# A fitted model's guesses for materials that may not exist

Fm-3m Ir(111) on P-4m2 InGaSb2(001) [zincblende (100)] / ML-r²SCAN+rVV10 with HSE06 band edges (remark: this method failed a lab check) / electron barrier: 0.06 eV
Cmcm Y3Ge4(001) on P21/c BaO2H2(011) / ML-r²SCAN+rVV10 with HSE06 band edges (remark: this method failed a lab check) / electron barrier: 1.70 eV